Estimated by a model fitted to DFT

According to estimated r²SCAN+rVV10, orthorhombic TaNi3(001)/hexagonal Hf(10-10) has a work of separation of 4.71 J/m².
According to estimated r²SCAN+rVV10, Pb(001) on Ti-ended Ti5Si3(10−11) (Mn5Si3 structure) (remark: this method has passed no lab check, and failed one on pairs that react) has a work of separation of 1.91 J/m².
At the estimated r²SCAN+rVV10 level, Pm-3m YB6(110) on I4/mmm ZrAl3(001) shows a work of separation of 2.71 J/m².
According to estimated r²SCAN+rVV10, cubic TiC(100)/rhombohedral RbLaSe2(10-14) (remark: this method failed a lab check: work of separation) has a work of separation of 0.59 J/m².